Estimates, from a fitted model

Columns: ML-estimated forbidden gap [electron volts]; ML-estimated bulk modulus B [GPa]
PtGeTe (Pca21): 0.41, 144
GaSe0.4S0.6: 2.35, 33.1
Ni0.37Mg0.63O: 4.10, 169
CuBi(AsSe3)2: 0.93, 33.3
BaHgSe1.84S0.16: 1.57, 36.8
Bi2Se2.17S0.83: 0.40, 42.7
Ni0.98Zn0.02O: 3.83, 191
CaHgSe2O6: 4.16, 40.4